crystal & symmetry & method & remark & result \\
\hline
pseudobrookite-type Ta$_3$N$_5$(110) with a Li(110) overlayer & - & ML-r²SCAN+rVV10 with HSE06 band edges & - & E$_c$ − E$_F$ at the interface 0.12 eV \\
amorphous Si52Se31S17 & - & ML-r²SCAN & a learned potential made the glass & static dielectric constant 7.9 \\
MgZrPt$_2$Ca$_2$ & C2 & ML-HSE06 & - & estimated band gap E$_g$ 0.00 eV \\
Ge$_{0.9}$Al$_{0.1}$O$_{1.95}$/GaN & - & ML-r²SCAN with hybrid band edges & a learned potential made the glass; this method failed a lab check & conduction-edge offset (barrier for electrons) 1.10 eV \\
a-As$_{15}$Se$_9$Te$_{51}$Zn$_{25}$ & - & ML-r²SCAN+rVV10 & a learned potential made the glass & modulus of elasticity in tension 25.2 GPa \\
YV2Ge2 & I4/mmm & ML-LDA & - & compression modulus 137 GPa \\
GaAs0.25P0.75/In0.125Al0.625Ga0.25As0.5Sb0.5 on GaAs(001) & - & ML-HSE06 with spin–orbit coupling & this method failed a lab check & ΔE$_v$ (GaAs$_{0.25}$P$_{0.75}$ relative to In$_{0.125}$Al$_{0.625}$Ga$_{0.25}$As$_{0.5}$Sb$_{0.5}$) -0.61 eV \\
amorphous SiO$_2$–HfO$_2$ dielectric stack incorporating a layer of Na–Ta–O with cation fractions of 75% Na and 25% Ta & - & ML-r²SCAN & a learned potential made the glass; this method failed a lab check; the HfO2 is largely crystalline & change in threshold voltage -1.332 V \\